Machine-learning estimates, not calculations

Formula, Method, Remark, Work of separation [J/m²]
Rh (111) [Fm-3m]/BiOF (001) [P4/nmm], estimated r2SCAN+rVV10, this method failed a lab check: work of separation, 0.79
Ta5Ge3 (110) [I4/mcm]/MnSb (10-10) [P6_3/mmc], estimated r2SCAN+rVV10, -, 2.62
WSe2 (0001) [P6_3/mmc]/BaBiO3 (111) [C2/m], estimated r2SCAN+rVV10, -, 0.32
AgInTe2 (110) [I-42d]/PbTe (110) [Fm-3m], estimated r2SCAN+rVV10, -, 0.67
NbGe2 (0001) [P6_222]/ZrB2 (0001) [P6/mmm], estimated r2SCAN+rVV10, -, 4.42
Pnma Ir2Si(100) on P42/mmc PtS(110), estimated r2SCAN+rVV10, this method failed a lab check: work of separation, 2.77
TiSe2 (0001) [P-3m1]/NbSe2 (0001) [P6_3/mmc], estimated r2SCAN+rVV10, -, 0.43
TlSbTe2 (10-14) [R-3m]/GaSe (0001) [P6_3/mmc], estimated r2SCAN+rVV10, -, 0.27